Estimates only: a machine-learned model predicted what each named method would give, and no value below is a calculation or measurement. Some random noise has been added.

The ML-HSE06 value of the neutral-pair binding energy for an empty O lattice site in the first coordination shell of substitutional N on the O site in hexagonal La2O3 is 3.2 eV.
The value we adopt for the ML-HSE06 defect-defect binding energy of the Nb_i defect directly beside an interstitial Ti atom in GaAs (remark: all defects neutral) is 1.0 eV.
Within ML-HSE06, the defect binding energy (pair and separate parts all uncharged, positive means bound) for the nearest-neighbour configuration of a single Sc interstitial and one F atom in place of a host O atom in bixbyite In2O3 comes to -0.7 eV.
We report the ML-HSE06 complex binding energy (sum of the two neutral formation energies minus that of the neutral pair) for the 1NN complex of P occupying one O site with a single Cr interstitial in hexagonal La2O3 as about 4.22 eV.
Applied to a defect pair in MgO with the Ag interstitial next to the C_i defect, ML-HSE06 gives the defect-pair binding energy (all species neutral, positive for attraction) as 5.0 eV.
Question: For the nearest-neighbour pair of interstitial H and Si substituting for O in quartz-type GeO2, what is the pairing energy (isolated neutral defects minus neutral pair, positive if bound) in ML-HSE06? Answer: about 2.8 eV.
For the Al_i defect paired with the W interstitial at nearest-neighbour distance in In0.5Ga0.5As, with In and Ga in alternate (001) planes (the real alloy is mostly random), ML-HSE06 gives the pair dissociation energy (energy needed to split the neutral pair into isolated neutral defects) as 1.3 eV.
Based on ML-HSE06, the neutral-state binding energy for one Cd atom in place of a host C atom and In on the C sublattice in adjacent positions in the diamond lattice is estimated at about 1.5 eV.
The ML-HSE06 prediction for the defect-defect binding energy of the nearest-neighbour pair of a single Hf atom replacing Mg and substitutional Ni on the Mg site in rock-salt MgO (remark: all defects neutral) is 2.3 eV.
Next is substitutional In on the Ge site and a single Au interstitial side by side in rutile GeO2, where ML-HSE06 puts the binding energy (cost of moving the two defects far apart, all species neutral) at 1.28 eV.
Density functional theory with ML-HSE06 puts the binding energy (neutral pair relative to its separate neutral parts, positive if bound) for In at a site normally held by Al and one S atom in place of a host O atom on neighbouring sites in α-Al2O3 at 0.8 eV.
Modelling wurtzite ZnO containing Cu at a site normally held by Zn and interstitial Ru as nearest neighbours with ML-HSE06, one finds that the pair dissociation energy (energy needed to split the neutral pair into isolated neutral defects) is 3.4 eV.
